Estimates, from a fitted model

For each compound: ML-estimated modulus of elasticity [GPa]; ML-estimated formation energy [eV/atom]
Pt0.84Ru0.16 220, 0.05
P0.05Cr0.95N0.97 430, -0.72
MoSn2 170, -0.05
GaCu2 130, -0.10
MgTm2Ge2 140, -0.80
Hf0.09Ti0.91 120, -0.04
MnGaPd2 100, -0.58
Cr2SbPO8 200, -2.20
phosphorus mononitride 140, -0.02
Cs3Tm4Rh3Se6O24 59, -1.91
Y5Mg5Fe4Si6Ge12 150, -0.48
Cr0.67In1.33O3 200, -2.08
SnAs2O7 110, -1.56
Ti0.585Zr0.065Ta0.11V0.24C 450, -0.83
Al12Fe 140, -0.11
Mo5Co3 290, -0.02
Ba3Zr2Se7 65, -1.94
FeRe 390, -0.01
HfCoFe 200, -0.36
TaN0.0594C0.9306 509, -0.74
NbCr2SbSe8 58, -0.62
EuNi3O0.0266C0.4174 130, -0.31
TaVYb2O8 190, -3.34
Pr3Sc10Tl3Sn6 100, -0.69